{"formula": "K (110) on top of ZrO₂ (001) (baddeleyite structure)", "xc": "ML-r2SCAN+rVV10 with HSE06 band edges", "electron barrier height [eV]": 0.5}
{"formula": "interface between Pr₀.₇Al₀.₃O₀.₉₁N₀.₃₉ and InGaP₂", "xc": "ML-r2SCAN with hybrid band edges", "remark": "a learned potential made the glass; this method failed a lab check; 4f levels left out", "ΔEc (insulator minus the semiconductor) [eV]": 1.2}
{"formula": "orthorhombic Ga₂O₅Se", "sg": "No. 57", "xc": "ML-r2SCAN+rVV10", "estimated band gap Eg [eV]": 3.9}
{"formula": "Cd₃Tl gate electrode on ZrO₂", "xc": "ML-r2SCAN", "remark": "a learned potential made the glass; this method failed a lab check", "effective work function [eV]": 3.9}
{"formula": "orthorhombic Ba₃AsN", "sg": "No. 26", "xc": "ML-r2SCAN+rVV10", "hole effective mass [m_0]": 0.8}
{"formula": "cubic perovskite KMgH₃ (110)/tetragonal CuInS₂ (110) interface", "xc": "ML-r2SCAN+rVV10", "remark": "this method failed a lab check", "work of separation W_sep [J m⁻²]": 1.1}
{"formula": "tetragonal TiSmGe (001) surface", "sg": "No. 139", "xc": "ML-RPBE", "O adsorption energy (RPBE) [eV]": -1.1}
{"formula": "triclinic Zr₂Mg₆Tb₄Te₃S₁₃", "sg": "No. 2", "xc": "ML-r2SCAN", "formation energy from the elements [eV per atom]": -1.8}